Estimated by a model fitted to DFT

[estimated HSE06] crystalline InGaZnO4, with Ga and Zn ordered in rows, 1NN complex of Zr at a site normally held by In with Sc at a site normally held by In: binding energy for Sc_In(0) + Zr_In(+1) → Sc_In–Zr_In(+1) = 0.13 eV
[surrogate HSE06] HfO2 in Pca21, La on Hf's site next to interstitial F: complex binding energy for total charge 0 = 1.44 eV
[ML-estimated HSE06] wurtzite AlN, Sc_Al-Sn_Al pair: binding energy (attraction positive) for Sc_Al(0) + Sn_Al(-1) → Sc_Al–Sn_Al(-1) = 0.31 eV
[ML-predicted HSE06] α-quartz SiO2 in P3221, complex of P at a site normally held by O and one Cu atom in an interstitial position at nearest-neighbour separation: complex binding energy with E_F at the conduction band's bottom = 0.24 eV
[estimated HSE06] wurtzite GaN, Sc replacing a Ga atom next to interstitial N: binding energy of the +1 complex = 0.21 eV
[surrogate HSE06] c-Si, first-neighbour pair formed by the Cr_i defect and the F_i defect: complex binding energy for total charge +2 = -0.07 eV
[ML-HSE06] beta-Ga2O3, substitutional calcium on the gallium sublattice next to cadmium replacing a gallium atom: defect-pair binding energy for Ca_Ga(-1) + Cd_Ga(-1) → Ca_Ga–Cd_Ga(-2) = -0.44 eV
[surrogate HSE06] alpha-Al2O3 in R-3c, nearest-neighbour pair of the Co_i defect and Zn occupying one Al site: binding energy of the +2 complex = 1.52 eV
[ML-HSE06] hexagonal La2O3, single Li atom replacing La next to the Co interstitial: binding energy at E_F = mid-gap = 1.31 eV
[surrogate HSE06] Hf0.5Zr0.5O2 in hafnia's polar orthorhombic form, with Hf and Zr in alternate (001) planes, Li_Zr-Si_Hf complex: binding energy (positive if they attract) (Li_Zr(-3) + Si_Hf(0) → Li_Zr–Si_Hf(-3)) = 0.75 eV
[estimated HSE06] 4H-SiC in P63mc, C on Si's site next to interstitial Li: neutral-state association energy = 0.66 eV
[surrogate HSE06] monoclinic ZrO2, S at a site normally held by O with the O monovacancy as its nearest neighbour: stabilization energy of the pair in S_O(0) + v_O(+2) → S_O–v_O(+2) = 1.05 eV
[ML-predicted HSE06] diamond, N substituting for C as a nearest neighbour of Ag on the C sublattice: energy lowering upon pairing, Ag_C(-2) + N_C(0) → Ag_C–N_C(-2) = 4.96 eV
[ML-estimated HSE06] tungstenite (WS2) in P63/mmc, nearest-neighbor pair of a C atom occupying a W site and substitutional Be on the W sublattice: association energy for Be_W(-1) + C_W(-1) → Be_W–C_W(-2) = 0.5 eV
[ML-estimated HSE06] zinc-blende GaP, Se on the P sublattice in the first coordination shell of the Sr_Ga substitutional defect: binding energy (positive if they attract) (Se_P(+1) + Sr_Ga(-1) → Se_P–Sr_Ga(0)) = 0.63 eV
[ML-HSE06] diamond-cubic Ge in Fd-3m, B on Ge's site next to Zn on Ge's site: binding energy evaluated at the valence band's top = -0.6 eV
[ML-predicted HSE06] zinc-blende ZnSe in F-43m, interstitial N and interstitial H on neighbouring sites: binding energy at E_F = mid-gap = 1.79 eV
[ML-HSE06] Si2N2O in Cmc21, Ge on Si's site next to P on Si's site: charge-neutral pair binding energy = 0.67 eV
[ML-predicted HSE06] wurtzite BeO in P63mc, Zr on Be's site next to interstitial Cu: binding energy associated with Zr_Be(-1) + Cu_i(-1) → Zr_Be–Cu_i(-2) = 2.31 eV
[surrogate HSE06] quartz-type GeO2, nearest-neighbour configuration of the Ti-on-Ge substitution and Ag occupying one Ge site: binding energy of the neutral pair = 0.59 eV
[ML-predicted HSE06] rutile SnO2 in P42/mnm, complex of substitutional gallium on the tin sublattice and silicon substituting for tin: binding energy (positive if they attract) (Ga_Sn(0) + Si_Sn(+1) → Ga_Sn–Si_Sn(+1)) = 0.63 eV
[estimated HSE06] zinc-blende SiGe in F-43m, Bi replacing a Ge atom paired with a K atom at an interstitial site, an ordered alloy: binding energy, neutral complex from neutral partners = 0.09 eV
[estimated HSE06] cubic ZnTe, single Be interstitial adjacent to Nb at a site normally held by Zn: binding energy (positive if they attract) (Fermi level at the conduction band's bottom) = 0.51 eV
[estimated HSE06] wurtzite ZnO, nearest-neighbour configuration of the Cu interstitial and an extra Fe atom between lattice sites: defect-pair binding energy for Cu_i(+1) + Fe_i(+1) → Cu_i–Fe_i(+2) = -0.19 eV
[ML-HSE06] BN in F-43m, C_N substitution beside Br in place of one N atom: energy gain upon Br_N(+2) + C_N(-1) → Br_N–C_N(+1) = 1.55 eV
[ML-predicted HSE06] β-Si3N4, B_Si-Cr_i complex: binding energy (positive if they attract) (B_Si(-1) + Cr_i(-1) → B_Si–Cr_i(-2)) = -0.03 eV
[surrogate HSE06] zinc-blende GaAs in F-43m, C substituting for Ga paired with Li at a Ga site: complex binding energy with E_F at mid-gap = 0.89 eV
[surrogate HSE06] bixbyite In2O3, complex of Zr at a site normally held by In and one Te atom in place of a host O atom at nearest-neighbour separation: association energy for Te_O(+2) + Zr_In(+1) → Te_O–Zr_In(+3) = -0.55 eV